Compound & Space group & Case & Functional & Remark & Result \\
\hline
NaSbO3 & Pbam, No. 55 & - & ML-r2SCAN & - & formation energy per atom -1.71 eV atom⁻¹ \\
half-Heusler LiInSi & - & - & ML-r2SCAN & - & mean κ_lat at 300 K with no phonon–isotope scattering (r2SCAN phonon BTE) 11.4 W/m-K \\
AgScO2 & R-3m, No. 166 & Zr dopant on a Sc site (ZrSc) & ML-HSE06 & further charges may be stable & (+/0) thermodynamic transition level above the valence band edge 3.16 eV \\
(010)-oriented Mg2Sb3I surface & Cmmm, No. 65 & - & ML-r2SCAN & - & surface energy γ 0.19 J m⁻² \\